{"compound": "Ra2ZnSi2O7", "space_group": "P-421m", "method": "ML-r2SCAN0, of the electrons alone, at long wavelengths", "index of refraction (n)": 1.68}
{"compound": "Au5Zn", "space_group": "P-1", "method": "ML-r²SCAN", "bare Drude plasma energy [eV]": 8.05}
{"compound": "Y6Zr4Ga3Ag2Sn", "space_group": "Cmmm", "method": "ML-r²SCAN", "lowest plasmon energy [eV]": 13.5}
{"compound": "BaCr3P2O11", "space_group": "Cmm2", "method": "ML-r2SCAN+U and HSE06", "elastic stiffness C66 [GPa]": 63.9}
{"compound": "Rh10BaP4", "space_group": "P-3m1", "method": "ML-r²SCAN", "reflectance dip wavelength [nm]": 517}
{"compound": "Ti5Pd4Au", "space_group": "Cmmm", "method": "ML-r²SCAN", "root-mean-square Fermi velocity [×10⁵ m/s]": 4.12}
{"compound": "CuAlSiSe4", "space_group": "I-4", "system": "neutral Se vacancy", "method": "ML-r²SCAN", "M_tot(with vacancy) − M_tot(pristine) [Bohr magnetons]": -0.001}
{"compound": "Hf2ScTe6", "space_group": "C2/m", "method": "ML-r2SCAN+rVV10", "density of states at the Fermi level with spin-orbit coupling [per eV per atom]": 0.288}
{"compound": "KBeGaCl4", "space_group": "P21/m", "method": "ML-r2SCAN+rVV10", "E_coh per atom [eV per atom]": 3.51}
{"compound": "Pu2O5", "space_group": "C2/c", "method": "ML-r2SCAN+U", "spacing of the two lowest conduction bands in the spin channel of the CBM [eV]": 0.05}
{"compound": "NdYSc2NbO8", "space_group": "P21/m", "method": "ML-r2SCAN shifted to the HSE06 gap", "theoretical maximum power conversion efficiency of a 0.5 μm thick solar cell from direct absorption [%]": 20.7}
{"compound": "BaTe6O13", "space_group": "R-3", "method": "ML-r2SCAN+U", "estimated Eg (direct) [eV]": 3.62}